ML-r2SCAN+rVV10 gives C$_{10}$H$_{18}$F$_6$N$_4$Si (P2$_1$/c, #14) an average electron effective mass of 8 m_e.
ML-DFT-HSE06 predicts that an oxygen vacancy (Vac$_{\mathrm{O}}$) in ZnV$_2$O$_6$ (C2/m, #12) (remark: further charges may be stable) has an acceptor ionization energy (0/-) of 3.1 eV.